Estimated by a model fitted to DFT

ML-estimated r2SCAN predicts that Ni_Si bound to a nearest-neighbour Si vacancy, q = 0 in 3C-SiC has an activation energy for migration of 4.53 eV.
surrogate r2SCAN gives Ru on interstitial sites with charge +1 in orthorhombic Si2N2O a migration enthalpy of 0.65 eV.